Estimates, from a fitted model

ML-estimated formation enthalpy [eV/atom]
Pd4Ti: -0.47
SeSnZr: -1.10
Bi11.68Dy2.32ReO24.5: -1.70
La5As4 [Cmce]: -1.51
Be2Si: -0.08
TlI3: -0.34
H17N16: 0.14
Bi2Cd: 0.00
YLa13: -0.04
SbH5: 0.27
tin ditelluride: -0.21
Pb3Ni: 0.01
ZrLu: -0.09
In6Ca5O14: -2.45
RhVMnS2: -0.84
europium oxide fluoride: -3.81